Estimated by a model fitted to DFT

With ML-predicted r2SCAN+rVV10, we obtain for Fm-3m Cu(100) on R-3m RbLaO2(0001) (remark: this method failed a lab check: work of separation) an interfacial work of separation of 0.47 J m-2.
Calculations on I4/m Nb4N5(100) on Pm-3m LaPd3(100) with ML-predicted r2SCAN+rVV10 yield an interfacial work of separation of 2.32 J m-2.
Calculations on GdGaO$_3$(001) on a BaSrTi$_2$O$_6$(100) [perovskite (110)] substrate with ML-predicted r2SCAN+rVV10 yield an interfacial work of separation of 3.03 J m-2.
With ML-predicted r2SCAN+rVV10, we obtain for CoSi(111) on a CoSn$_2$(100) substrate an interfacial work of separation of 2.51 J m-2.
With ML-predicted r2SCAN+rVV10, we obtain for HoTl(100) on a Sr$_2$ZnN$_2$(001) substrate (remark: this method failed a lab check: work of separation) an interfacial work of separation of 2.22 J m-2.
Calculations on Cu(100) on a ZrGe(110) substrate with ML-predicted r2SCAN+rVV10 yield an interfacial work of separation of 2.48 J m-2.
With ML-predicted r2SCAN+rVV10, we obtain for HoTl(111) on a ScB$_2$(10-11) substrate an interfacial work of separation of 2.31 J m-2.
Calculations on PtIn$_2$(111) on an AlAs(111)A substrate with ML-predicted r2SCAN+rVV10 (remark: this method failed a lab check: work of separation) yield an interfacial work of separation of 1.35 J m-2.
Calculations on Na(100) on a hexagonal Co(0001) substrate with ML-predicted r2SCAN+rVV10 yield an interfacial work of separation of 1.34 J m-2.
With ML-predicted r2SCAN+rVV10, we obtain for BaNb$_7$O$_9$(001) on an AgCoO$_2$(0001) substrate (remark: this method failed a lab check: work of separation) an interfacial work of separation of 0.98 J m-2.
Calculations on PdTe$_2$(0001) on a Zn(0001) substrate with ML-predicted r2SCAN+rVV10 yield an interfacial work of separation of 0.78 J m-2.
Calculations on YIr$_2$(111) on a TiRu(100) substrate with ML-predicted r2SCAN+rVV10 yield an interfacial work of separation of 4.17 J m-2.
With ML-predicted r2SCAN+rVV10, we obtain for I41/amd ScPO4(110) on I-4 InPS4(100) an interfacial work of separation of 0.29 J m-2.
Calculations on Sr$_2$Si(100) on a MgTi$_2$O$_5$(110) substrate with ML-predicted r2SCAN+rVV10 yield an interfacial work of separation of 1.19 J m-2.
With ML-predicted r2SCAN+rVV10, we obtain for Pt$_2$Si$_3$(10-10) on a PdAs$_2$(100) substrate an interfacial work of separation of 1.61 J m-2.
Calculations on InGaSb$_2$(112) [zincblende (110)] on a CdTe(110) substrate with ML-predicted r2SCAN+rVV10 yield an interfacial work of separation of 0.89 J m-2.